Predictions of a model fitted to DFT for possibly hypothetical materials (not simulated directly)

## LaAlO3(10−10) (rhombohedral perovskite type) covered by K(110)
ML-r2SCAN+rVV10 results
remark: this method failed a lab check
ideal work of separation (W_sep): 0.50 J m⁻²

## W2C(111) (ζ-Fe2N type) covered by Y(0001)
ML-r2SCAN+rVV10 results
remark: this method failed a lab check
ideal work of separation (W_sep): 3.57 J m⁻²

## Ba(110) on CaSnO3(001) (orthorhombic perovskite structure)
ML-r2SCAN+rVV10 results
remark: this method failed a lab check
ideal work of separation (W_sep): 2.30 J m⁻²

## BN(0001) (layered boron nitride structure) covered by Re(0001)
ML-r2SCAN+rVV10 results
remark: this method failed a lab check
ideal work of separation (W_sep): 0.62 J m⁻²

## Pt(001) on TiC(001) (rock salt structure)
ML-r2SCAN+rVV10 results
remark: this method failed a lab check
ideal work of separation (W_sep): 3.59 J m⁻²

## WO3(001) (monoclinic tungsten trioxide type) covered by CuPd(110)
ML-r2SCAN+rVV10 results
remark: this method failed a lab check
ideal work of separation (W_sep): 0.74 J m⁻²

## Re(0001) on SrO(001) (rock salt structure)
ML-r2SCAN+rVV10 results
remark: this method failed a lab check
ideal work of separation (W_sep): 1.00 J m⁻²

## Pd-terminated PdCoO2(0001) (delafossite type) covered by Cr(110)
ML-r2SCAN+rVV10 results
remark: this method failed a lab check
ideal work of separation (W_sep): 5.32 J m⁻²

## HfO2(001) (baddeleyite structure) covered by Cd(0001)
ML-r2SCAN+rVV10 results
remark: this method failed a lab check
ideal work of separation (W_sep): 0.58 J m⁻²

## Pt(001) on CuAlO2(01−12) (delafossite structure)
ML-r2SCAN+rVV10 results
remark: this method failed a lab check
ideal work of separation (W_sep): 1.51 J m⁻²

## Pt3Sn(111) on LiGaO2(100) (β-NaFeO2 structure)
ML-r2SCAN+rVV10 results
remark: this method failed a lab check
ideal work of separation (W_sep): 1.85 J m⁻²

## LiGaO2(010) (β-NaFeO2 type) covered by Rh(001)
ML-r2SCAN+rVV10 results
remark: this method failed a lab check
ideal work of separation (W_sep): 1.79 J m⁻²